# ML estimates (not first-principles results)

## PtGe₂ contact to CdS(0001)
ML-r2SCAN with HSE06 band edges results
remark: this method failed a lab check
Schottky barrier height for electrons: 0.44 eV

## CaSi₂O₅ (110) surface [Pbam]
ML-r2SCAN results
surface energy γ: 1.18 J/m2

## K₂CuRhCl₆ [Fm3̄m]
ML-r2SCAN results
estimated electronic band gap: 0.42 eV

## Sr3Si2B6O16 [P-1], (010) surface
ML-r2SCAN+rVV10 results
surface energy γ: 0.94 J/m2

## In₀.₂₅Ga₀.₇₅As₀.₃₁₂₅Sb₀.₆₈₇₅/In₀.₈₁₂₅Al₀.₁₂₅Ga₀.₀₆₂₅As₀.₈₇₅Sb₀.₁₂₅ heterojunction, coherently strained to (001)-oriented GaAs
ML-HSE06+SOC results
remark: this method failed a lab check
CBM of In₀.₈₁₂₅Al₀.₁₂₅Ga₀.₀₆₂₅As₀.₈₇₅Sb₀.₁₂₅ relative to In₀.₂₅Ga₀.₇₅As₀.₃₁₂₅Sb₀.₆₈₇₅: -0.42 eV

## Zr₃Lu in contact with a-HfSiO₄, with 7 interfacial O atoms per nm²
ML-r2SCAN results
remark: a learned potential made the glass; this method failed a lab check
effective work function: 3.75 eV

## amorphous Zn73Lu27 oxide
ML-r2SCAN with HSE06's shift results
remark: a learned potential made the glass; this method failed a lab check
estimated Tauc band gap: 2.81 eV

## Sm₂O₂(CO₃) [C2/c]
ML-r2SCAN results
static dielectric constant κ: 12.7

## AlN/In₀.₃₁₂₅Al₀.₆₂₅Ga₀.₀₆₂₅N heterojunction, coherently strained to (0001)-oriented Al₀.₇₅Ga₀.₂₅N
ML-HSE06+SOC results
remark: this method failed a lab check
VBM of AlN relative to In₀.₃₁₂₅Al₀.₆₂₅Ga₀.₀₆₂₅N: -0.77 eV

## SnSb₂O₆ [C2/c], migration of the oxygen vacancy, ion charge: -2, path: the easiest
ML-HSE06 on a learned potential's paths results
migration energy: 0.75 eV

## YCu4 [I4/mmm]
ML-r2SCAN results
Drude plasma energy ħΩ_p: 6.08 eV

## Ti₂PdO₆ (101̄1) surface [P3̄1m]
ML-r2SCAN+U+rVV10 results
ionization energy: 7.29 eV

## Pt₃Si(111̄) covered by Ti₃Al(0001), fit 2
ML-r2SCAN+rVV10 results
remark: this method failed a lab check
work of interfacial separation: 4.96 J/m2

## Sc₂Te₃ (0001) surface [R3̄]
ML-r2SCAN+rVV10 results
surface energy γ: 0.55 J/m2

## BeHg2Se2S [Cmc21]
ML-HSE06 results
estimated electronic band gap: 1.35 eV

## YPd9In2 [P4/mmm], (110) surface
ML-RPBE results
ΔE_COOH* (RPBE): -0.85 eV

## a-Se-Ga-Si-As (21 at.% Ga, 11 at.% Si and 5 at.% As, balance Se)
ML-HSE06 results
remark: a learned potential made the glass
estimated band gap Eg excluding band-tail states: 2.44 eV

## SrAuGa [P6₃/mmc]
ML-r2SCAN results
formation enthalpy: -0.70 eV atom⁻¹

## ZrFe6Ge4 [R-3m], neutral Zr vacancy, Zr-rich
ML-r2SCAN results
defect formation enthalpy ΔHf: 2.33 eV

## Sc4TiNb3 [C2/m]
ML-r2SCAN results
bulk modulus B0: 84 GPa

## Cu(111) in contact with Ta₃N₅(011) (pseudobrookite type)
ML-r2SCAN+rVV10 with HSE06 band edges results
Schottky barrier height for electrons: 0.10 eV

## VMnGa₅ [P4/mbm]
ML-r2SCAN results
Drude plasma energy ħΩ_p: 2.84 eV

## amorphous SiO2/HfO2 with an oxide layer of 75% Gd and 25% B
ML-r2SCAN results
remark: a learned potential made the glass; this method failed a lab check; the HfO2 is largely crystalline
change in threshold voltage: -0.365 V

## InSiPO₆ [Pnma], temperature: 300
ML-r2SCAN results
lattice contribution to the thermal conductivity at 300 K (directional average, single isotope per element, r2SCAN + BTE): 8.7 W m-1 K-1

## amorphous Al50Hf45Ta5 oxide
ML-r2SCAN results
remark: a learned potential made the glass
static dielectric constant ε0: 14.0

## Ta₆Co₂Se₁₀S₅ [Pmn2₁]
ML-r2SCAN, quasi-harmonic to first order results
average linear CTE at 300 K (r2SCAN): 11.0 ppm/K

## Ta₃Be₁₆C₁₀ (101) surface [P4/mmm]
ML-r2SCAN results
vacuum work function: 3.57 eV

## a-SiTiON (21.4 at.% Si, 14.2 at.% Ti, 50.9 at.% O and 13.5 at.% N)
an ML model of a learned potential results
mass density (ρ): 3.02 g/cc

## Ho₂O₂Se(0001)/CuCrO₂(11̄02) heterojunction
ML-r2SCAN+rVV10 with HSE06 band edges results
remark: 4f levels left out
VBM of Ho₂O₂Se relative to CuCrO₂: 0.36 eV

## Rh(111) in contact with In₂O₃(112̄0) (corundum structure)
ML-r2SCAN+rVV10 with HSE06 band edges results
Schottky barrier height for electrons: -0.15 eV

## Sn₃Zn₂O₈ [R3̄m], temperature: 300
ML-r2SCAN results
lattice contribution to the thermal conductivity at 300 K (directional average, single isotope per element, r2SCAN + BTE): 16.5 W m-1 K-1

## Cu3GaAl2Se6 [C2], Mg on Al's site, in the growth that favours it most
ML-r2SCAN with HSE06 band edges results
remark: further charges may be stable
formation energy with the Fermi level at midgap: 0.01 eV